# A fitted model's guesses for real and hypothetical materials (not first-principles results)

At the ML model of a dielectric-dependent hybrid + spin-orbit coupling level, a LaScO₃/BaTiO₃ heterostructure (substrate: LaScO₃(001)) (remark: this method failed a lab check) shows a valence band offset of LaScO₃ with respect to BaTiO₃ of -0.36 eV.